Estimates, from a fitted model

# ML-estimated band gap [electron-volts]; ML-estimated formation enthalpy [eV per atom]
Dy0.03Tb0.97CoO3 1.35 -2.64
Mn0.98Ni0.02Te 1.52 -0.55
NaYbP1.8Te0.2Se6 1.33 -0.81
SrCdSn0.75Pb0.25S4 2.38 -1.12
Cs2Ta3.9P0.1O11 3.87 -2.96
Y2Si0.04Ge1.96O7 5.50 -2.96
Rb2HgSe2 2.63 -0.97
W0.9Ge0.1S2 1.94 -0.80